Calculated results with some random noise added

{"compound": "β-Ga2O3", "system": "extra Ga atom between lattice sites paired with the N-on-O substitution at nearest-neighbour distance", "method": "approximate HSE06", "binding energy (positive if they attract) (N_O(-1) + Ga_i(+1) → N_O–Ga_i(0)) [eV]": 0.81}
{"compound": "4H-SiC", "system": "F on the C site paired with Ge at a Si site", "method": "approximate HSE06", "defect-pair binding energy for F_C(+3) + Ge_Si(0) → F_C–Ge_Si(+3) [eV]": 0.17}
{"compound": "polar orthorhombic HfO2", "system": "Sc on the Hf sublattice and the Al-on-Hf substitution side by side", "method": "approximate HSE06", "remark": "the host may rearrange around Al_Hf–Sc_Hf(0)", "charge transition level (0/-2) below the conduction band minimum [eV]": 4.34}
{"compound": "zinc-blende AlAs", "system": "empty Al lattice site immediately neighbouring the C_As substitutional defect", "method": "approximate HSE06", "remark": "C_As–v_Al can rearrange into a lower defect", "CBM-referenced depth of ε(-1/-2) [eV]": 1.24}
{"compound": "Hf0.5Zr0.5O2 in hafnia's polar orthorhombic form, with Hf and Zr in alternate (001) planes", "system": "Ga-on-Hf substitution directly beside Y at a site normally held by Zr", "method": "approximate HSE06", "remark": "the host may rearrange around Ga_Hf–Y_Zr(+2); the host may rearrange around Ga_Hf–Y_Zr(+1)", "energy of the +2/+1 transition above the valence band top [eV]": 0.23}
{"compound": "LaAlO3", "space_group": "R-3c", "system": "migration of interstitial Ga, rhombohedral, charge +3", "method": "approximate HSE06", "energy barrier for diffusion (excluding formation) (along [1 2 -1]) [eV]": 0.3}
{"compound": "Si", "space_group": "Fd-3m", "system": "diffusing Cl interstitials, q = +1, diamond-cubic", "method": "approximate HSE06", "remark": "The program warned of excitonic_instability at the lowest form or on the highest hop, so an electronic state may not be the lowest; At the highest saddle the closed shell isn't the lowest electronic state", "activation energy for migration (in all three dimensions) [eV]": 2.98}
{"compound": "wurtzite GaN", "space_group": "P63mc", "system": "As on N's site next to Mn on Ga's site", "method": "approximate HSE06", "+1/0 thermodynamic level below the CBM [eV]": 1.7}